LaRh₂Ga₂ in I4/mmm, No. 139, Ga diffusing interstitially, path: the easiest; ML-r2SCAN on a learned potential's paths; migration energy ΔE_m: 0.57 eV
gallium in I4/mmm, No. 139, Ga diffusing interstitially, path: the easiest; ML-r2SCAN on a learned potential's paths; migration energy ΔE_m: 0.02 eV
Cs₃AuO₂ in P2₁/c, No. 14, Cs vacancy hopping, ion charge: 3, path: the easiest; ML-HSE06 on a learned potential's paths; migration energy ΔE_m: 0.36 eV
barium zinc tungstate in P-1, No. 2, O vacancy hopping, ion charge: -2, path: the easiest; ML-HSE06 on a learned potential's paths; migration energy ΔE_m: 0.85 eV
Nd₃SiN₃ in I4₁/amd, No. 141, N diffusing interstitially, path: the easiest; ML-r2SCAN on a learned potential's paths; migration energy ΔE_m: 1.07 eV
V₅Te₆ in C2/m, No. 12, Te diffusing interstitially, path: the easiest; ML-r2SCAN+rVV10 on a learned potential's paths; migration energy ΔE_m: 0.29 eV
AlN in P63mc, N migration by the vacancy mechanism, charge: -3, path: the easiest; ML-r2SCAN on a learned potential's paths; migration energy ΔE_m: 3.15 eV
PdV7 in Fm-3m, V migration by the vacancy mechanism, path: the easiest; ML-r2SCAN on a learned potential's paths; migration energy ΔE_m: 0.60 eV
Sr₅P₄O₁₅ in P-3c1, No. 165, Sr vacancy hopping, ion charge: 2, path: the easiest; ML-HSE06 on a learned potential's paths; migration energy ΔE_m: 1.29 eV
Rb₃Li₃Sb₂ in R-3m, No. 166, Sb vacancy hopping, ion charge: 2, path: the easiest; ML-r2SCAN+rVV10 on a learned potential's paths; migration energy ΔE_m: 1.43 eV
iron tetraboride in Pnma, No. 62, Fe diffusing interstitially, path: the easiest; ML-r2SCAN on a learned potential's paths; migration energy ΔE_m: 1.20 eV
BiGaTi₂S₆ in P2₁/m, No. 11, Bi diffusing interstitially, path: the easiest; ML-r2SCAN on a learned potential's paths; migration energy ΔE_m: 0.66 eV
strontium orthostannate in P4₁22, No. 91, Sr vacancy hopping, ion charge: 2, path: the easiest; ML-HSE06 on a learned potential's paths; migration energy ΔE_m: 0.90 eV
Sr₄ZrO₆ in R-3c, No. 167, O vacancy hopping, ion charge: -2, path: the easiest; ML-HSE06 on a learned potential's paths; migration energy ΔE_m: 0.62 eV
Ta₆Nb₅V₃B₈C₈ in Cm, No. 8, C vacancy hopping, path: the easiest; ML-r2SCAN on a learned potential's paths; migration energy ΔE_m: 3.55 eV
orthorhombic antiperovskite Ba₃GeO, Ba vacancy hopping, ion charge: 2, path: the easiest; ML-r2SCAN+rVV10 on a learned potential's paths; migration energy ΔE_m: 0.45 eV